According to ML-r2SCAN, Pd3CuSb4 [P-1] has an intraband plasma frequency of 4.81 eV. At the ML-r2SCAN with HSE06 band edges level, the NbCr$_2$/Si(100) metal-semiconductor junction (remark: this method failed a lab check) shows an electron injection barrier of 0.45 eV. At the ML-r2SCAN level, Sc$_2$RhH$_6$ [Fm$\bar{3}$m] shows an incompressibility of 114 GPa. At the ML-DD-RSH-CAM level, N at the O position in AgLi$_3$SiO$_4$ [I4$_1$/a] (remark: further charges may be stable) shows an acceptor ionization energy (0/-) of 3.33 eV.